NbAlCa₂ in P3̄m1 | ML-r2SCAN (remark: without LO-TO splitting) | highest zone-center phonon: 300 cm-1
FeAs₄ in C2/c | ML-r2SCAN (remark: without LO-TO splitting) | highest zone-center phonon: 321 cm-1
CaMgBe₅Zn₂P₁₀ in P1̄ | ML-r2SCAN (remark: without LO-TO splitting) | highest zone-center phonon: 577 cm-1
BaSrZnS₃ in Pmn2₁ | ML-r2SCAN (remark: without LO-TO splitting) | highest zone-center phonon: 317 cm-1